Properties predicted by machine learning for known or invented materials:

According to ML-r2SCAN+rVV10, Sc4P3Te (#194) has an imaginary part of the interband dielectric function at 3 eV of 11.4.
At the ML-r2SCAN level, YFeAgSi2 (I-4m2) shows an imaginary part of the interband dielectric function at 3 eV of 11.9.
At the ML-r2SCAN level, Cu5PtY6 (#65) shows an imaginary part of the interband dielectric function at 3 eV of 6.41.
At the ML-r2SCAN level, Ga5Ag3Ba2 (#72) shows an imaginary part of the interband dielectric function at 3 eV of 9.3.
According to ML-r2SCAN, Ti2ZrAg (#99) has an imaginary part of the interband dielectric function at 3 eV of 12.1.
According to ML-r2SCAN, GaZn4Al4 (#139) has an imaginary part of the interband dielectric function at 3 eV of 8.6.
At the ML-r2SCAN level, Y6OPt5 (#65) shows an imaginary part of the interband dielectric function at 3 eV of 5.36.
According to ML-r2SCAN, GaCuB (#43) has an imaginary part of the interband dielectric function at 3 eV of 15.7.